Properties predicted by machine learning for real and hypothetical materials.

We ran ML-HSE06 on MgLiCl3 [R3c, #161] and found that its predicted VBM–CBM gap is 7.06 eV. When Cu7MnO6 [P4/mmm, #123] is calculated with ML-HSE06, the predicted VBM–CBM gap is 1.42 eV. When samarium(III) arsenate (SmAsO4) [I-4, #82] is calculated with ML-HSE06 (remark: 4f levels left out), the predicted VBM–CBM gap is 6.25 eV. We ran ML-HSE06 on K3C6O2N8H [C2/c, #15] and found that its predicted VBM–CBM gap is 4.43 eV.